Output of a DFT surrogate for real and hypothetical materials.

| Compound | Space group | Functional | Remark | Result |
|---|---|---|---|---|
| intermetallic VAg6Al(100) | #123 | ML-DFT-r2SCAN | - | surface energy 1.15 J/m² |
| thallium scandium molybdenum oxide (TlScMo2O8) | #164 | ML-r²SCAN+rVV10 | - | energy of formation -2.40 eV per atom |
| Hf2Zr5N8 | R-3m | ML-DFT-r2SCAN | - | plasma frequency 4.95 eV |
| film of trigonal SrMg2As2(0001) on α-Cr2O3(0001) | - | ML-r²SCAN+rVV10 with HSE06 band edges | - | valence offset (film less substrate) 2.47 eV |
| cesium iron arsenide (CsFeAs) | #129 | ML-rev-vdW-DF2 | - | estimated band gap 0.00 eV |
| Au(111)/Ga-terminated Ti2GaC(0001) interface | - | ML-r²SCAN+rVV10 | this method failed a lab check | work of separation 2.54 J/m² |
| hafnium titanium nitride (Hf2TiN4) | #166 | ML-DFT-r2SCAN | - | estimated band gap 0.66 eV |
| cobalt beryllium silicide (Co3BeSi4) | #166 | ML-DFT-PBEsol | - | shear modulus 85 GPa |
| MgCuIn4 | Cmcm | ML-DFT-r2SCAN | - | estimated band gap 0.00 eV |
| amorphous Al44Si30Zr26 oxide | - | ML-r²SCAN+rVV10 | a learned potential made the glass | density 3.51 g/cm³ |
| 70.1SiO2-23.4Al2O3-6.5Sc2O3 glass (mol%) | - | an ML model of a learned potential | - | density 2.51 g/cm³ |
| PdScAs | F-43m | ML-DFT-r2SCAN | - | estimated band gap 0.38 eV |
| Rh2SiO5 | #58 | ML-DFT-HSE06 | - | energy of formation -1.56 eV per atom |
| amorphous Mg56Al44 oxynitride with 7% N | - | an ML model of a learned potential | - | density 2.88 g/cm³ |
| Na6ZrC2O8(230) | #31 | ML-DFT-r2SCAN | - | surface energy 0.53 J/m² |
| Pt3Sn on Si(110) | - | ML-DFT-r2SCAN | - | interface energy -1.28 J/m² |